crystal & symmetry & system & method & remark & result \\
\hline
amorphous As48Y33Al19 oxide & - & - & ML-HSE06 hybrid DFT & a learned potential made the glass & predicted Eg (with band tails) 4.91 eV \\
NaNdS2 & R-3m & S on Nd's site & ML-r2SCAN+rVV10 with HSE06 band edges & further charges may be stable; 4f levels left out & (1+/0) thermodynamic transition level above the valence band edge 1.15 eV \\